* monoclinic Ta₂Se₃(10-1)/orthorhombic BaTiO₃(100) interface: ML-r²SCAN+rVV10 (remark: this method failed a lab check) work per unit area to separate the interface into two free surfaces 0.52 J/m^2
* RhSn (space group P2₁3, #198), (100)-oriented surface: ML-r2SCAN meta-GGA NH₃ adsorption energy (r2SCAN) -0.73 eV
* Zr2Zn2C (space group P4/mmm): ML-r2SCAN meta-GGA incompressibility 134 GPa
* B2S3 (space group R-3c), (0001) surface, from the bulk band edges: ML-HSE06 hybrid DFT VBM depth below vacuum 6.70 eV
* Cd₅TeS₄ (space group I-4, #82): ML-r2SCAN meta-GGA high-frequency dielectric constant ε_∞ (r2SCAN) 5.97
* amorphous SiO₂/HfO₂ interface modified by an oxide layer of 75 at.% Ce and 25 at.% Ta on a cation basis: ML-r2SCAN meta-GGA (remark: a learned potential made the glass; this method failed a lab check; the HfO2 is largely crystalline) change in threshold voltage -0.473 V
* LaCu₂ on top of Si(111), with interfacial Ag: ML-r²SCAN with HSE06 band edges (remark: this method failed a lab check) barrier height Φ_Bn 0.40 eV
* interface of GaAs with InGaP (In fraction 0.75) on a (001) InP substrate: ML-HSE06+SOC (remark: this method failed a lab check) CBO (second layer relative to the first layer) 0.15 eV
* Li₂ScCrF₈ (space group Cmmm, #65): ML-r²SCAN+U average electron effective mass 5.7 m0
* Na2UO2Cl4 (space group C2/m): ML-r²SCAN and r²SCAN+rVV10 ion-clamped dielectric constant 2.80
* HgAl₂Te₄ (space group I-4, #82), (100)-oriented surface, from the bulk band edges: ML-HSE06 hybrid DFT VBM depth below vacuum 6.30 eV
* Nb₂Au₆Al (space group Fmmm, #69), (001)-oriented surface: ML-r2SCAN meta-GGA workfunction 4.71 eV
* interface of AlPSb (Sb fraction 0.8125) with GaSb on a (001) InAs substrate: ML-HSE06+SOC (remark: this method failed a lab check) VBO (first layer relative to the second layer) -0.56 eV
* NiFeGaO₄ (space group Imma, #74): ML-r²SCAN+U (remark: without LO-TO splitting) ω_max(Γ) 696 cm⁻¹
* SrAg₄Ga (space group Cmmm, #65): ML-r2SCAN meta-GGA formation enthalpy -0.22 eV atom⁻¹
* CaRbScTe₃ (space group C2/m, #12): ML-r²SCAN+rVV10 hole mass 0.53 m0
* amorphous Hf90In10 oxide: ML-r²SCAN+rVV10 (remark: a learned potential made the glass) Young's modulus E 147 GPa
* Ti₃Ir on top of AlP(110): ML-r²SCAN with HSE06 band edges (remark: this method failed a lab check) barrier height Φ_Bn 0.48 eV
* Sr₃Ga₂P₄ (space group C2/c, #15), Zn atom occupying a Ga lattice site (Zn_Ga): ML-r²SCAN with HSE06 band edges (remark: further charges may be stable) transition level ε(0/-) measured from the VBM 0.04 eV
* TaRuAs (space group F-43m, #216), Ge atom occupying an As lattice site (Ge_As): ML-r²SCAN with HSE06 band edges (remark: further charges may be stable) transition level ε(0/-) measured from the VBM 0.00 eV
* LaV3In2C2 (space group P3m1): ML-r2SCAN meta-GGA resistivity ρ at 300 K 55 μΩ·cm
* orthorhombic InVO₄, (011)-oriented surface: ML-r²SCAN+U surface formation energy 0.78 J/m^2
* ZrN on top of GaSb(001): ML-r²SCAN with HSE06 band edges (remark: this method failed a lab check) barrier height Φ_Bn 0.50 eV
* Mg₃SrTe₄ (space group I-42m, #121): ML-HSE06 hybrid DFT predicted energy band gap 2.94 eV
* ScVO₄ (space group I4₁/a, #88), (001)-oriented surface: ML-r2SCAN meta-GGA VBM depth below vacuum 8.08 eV
* LaH₂ on top of Si(111): ML-r²SCAN with HSE06 band edges (remark: this method failed a lab check) barrier height Φ_Bn 0.23 eV
* a-SiO₂–GaZr interface: ML-r2SCAN meta-GGA (remark: a learned potential made the glass) unrelaxed W_ad 1.08 J/m^2
* LaMg2Ag (space group Cmcm): ML-r2SCAN meta-GGA ħω_p 3.16 eV
* Zn5LiP3 (space group P63/mcm): ML-HSE06 hybrid DFT predicted energy band gap 0.21 eV
* BaSrZn₂ (space group Fmm2, #42): ML-r2SCAN meta-GGA ħω_p 2.93 eV
* interface of β-(Al₀.₂₅Ga₀.₇₅)₂O₃ with β-Al₀.₇₅In₀.₅Ga₀.₇₅O₃ on a (010) β-Al₀.₅In₀.₅GaO₃ substrate: an ML model of a dielectric-dependent hybrid+SOC (remark: this method failed a lab check) VBO (first layer relative to the second layer) 0.09 eV
* ilmenite-type CaSnO₃, C atom occupying an O lattice site (C_O), defect formation energy minimized over growth conditions: ML-r²SCAN with HSE06 band edges (remark: further charges may be stable) energy of defect formation with the Fermi level at the gap centre 4.87 eV